Machine-learning estimates for materials that may not exist:

Within ML-r2SCAN+rVV10 with HSE06 band edges, MoTe₂(0001) [P6₃/mmc] deposited on BaF₂(111) [Fm3̄m] is found to have a valence band discontinuity ΔEv (positive if higher in the film) of 4.0 eV.